These calculated values have been blurred a little, so none is exact

Formula  Case  Functional  E_bind (positive if bound) for (Y_Hf–V_O)′ from Y_Hf′ + V_O× [eV]
zircon-type hafnium(IV) silicate  (Y_Hf + V_O) complex  approximate HSE06  0.37